Neural-network predictions for known or invented materials (not first-principles results).

NiFeScO4 (P4122) was studied in ML-r2SCAN+U, where its hole effective mass equals 3.6 m0.

GdCu(SeO<sub>3</sub>)<sub>2</sub>Cl (C2/m, monoclinic) was studied in ML-r2SCAN meta-GGA, where its hole effective mass equals 10.0 m0.

FeSeAt (Pca2<sub>1</sub>, orthorhombic) was studied in ML-r2SCAN+rVV10, where its hole effective mass equals 1.44 m0.

Within ML-r2SCAN meta-GGA, BaSrYNbO<sub>6</sub> (F-43m, cubic) is found to have a hole effective mass of 2.21 m0.

Within ML-r2SCAN+rVV10, C9H16BNS (No. 9) is found to have a hole effective mass of 9.9 m0.

ordered PdSe<sub>0.5</sub>S<sub>1.5</sub> (P2<sub>1</sub>, monoclinic) was studied in ML-r2SCAN meta-GGA, where its hole effective mass equals 0.96 m0.

Within ML-r2SCAN+rVV10, SnCuAl2LaSe5 (No. 72) is found to have a hole effective mass of 0.79 m0.

GeSe (P4/m) was studied in ML-r2SCAN+rVV10, where its hole effective mass equals 0.69 m0.

Within ML-r2SCAN meta-GGA, Zn<sub>2</sub>P<sub>2</sub>Se<sub>7</sub> (C2, monoclinic) is found to have a hole effective mass of 0.95 m0.

Within ML-r2SCAN+rVV10, AgB2PSe6 (C2/c) is found to have a hole effective mass of 1.33 m0.

Within ML-r2SCAN+U, La<sub>2</sub>MoO<sub>5</sub> (P4/m, tetragonal) is found to have a hole effective mass of 5.0 m0.

Within ML-r2SCAN meta-GGA, BaSr<sub>3</sub>Sn<sub>4</sub>Se<sub>9</sub>O<sub>3</sub> (P3m1, trigonal) is found to have a hole effective mass of 1.37 m0.

Cs<sub>2</sub>GeTeO<sub>6</sub> (R3, rhombohedral) was studied in ML-r2SCAN meta-GGA, where its hole effective mass equals 13.8 m0.

Within ML-r2SCAN meta-GGA, La<sub>2</sub>Y<sub>3</sub>InO<sub>9</sub> (C2, monoclinic) is found to have a hole effective mass of 4.8 m0.

Within ML-r2SCAN+U, Mg<sub>2</sub>V<sub>2</sub>Zn<sub>14</sub>O<sub>35</sub> (C2, monoclinic) is found to have a hole effective mass of 5.5 m0.

P<sub>12</sub>H<sub>12</sub>Br<sub>4</sub>N<sub>2</sub>Pd (P-1, triclinic) was studied in ML-r2SCAN+rVV10, where its hole effective mass equals 4.7 m0.